Estimates, from a fitted model

Recall: the ML-estimated compression modulus of CsNaHClO5 is 20.2 GPa.
The ML-estimated bulk modulus of AgC6OF5 is 14.1 GPa (room temperature).
CsEuMn4Sb4 — ML-estimated bulk modulus: 25.3 GPa
The ML-estimated bulk modulus of BaPdHg2Sn is of order 50 gigapascals.
The ML-estimated bulk modulus of Zr12Te equals 89 GPa.
Room-temperature ML-estimated compression modulus of Co3O12Sc2Si3 [Ia-3d]: 158 GPa
In what follows, the ML-estimated bulk modulus K of Fe1.2Bi0.8S3 is taken as 45.5 GPa.
In what follows, the ML-estimated bulk modulus of RbFe2Ga9 (P6/mmm) is taken as 51 GPa.
Ni2Mo3C0.4N0.6 -> ML-estimated bulk modulus B: 265 GPa
Parameter used for Sr3Ta2NiO9 — ML-estimated bulk modulus K: 128 GPa
Just to confirm, the room-temperature ML-estimated volume modulus of RuC4 is 407 GPa.
Al0.31Fe0.69O2H — ML-estimated bulk modulus: 170 GPa
material=ZnGe0.2Si0.8N2, property=ML-estimated modulus of compression, value=200 GPa